Estimates from a network trained on simulations for real and hypothetical materials.

- Cu6Ir6Nd4Y17 (Cmce): ML-DFT-r2SCAN spectral extent of optical hyperbolicity 0.00 eV
- AgPt5Zr6 (Immm): ML-DFT-r2SCAN spectral extent of optical hyperbolicity 0.00 eV
- NbRu2Ti6 (P-3m1): ML-DFT-r2SCAN spectral extent of optical hyperbolicity 0.00 eV
- NiIr4YGa2 (Fmmm): ML-DFT-r2SCAN spectral extent of optical hyperbolicity 0.00 eV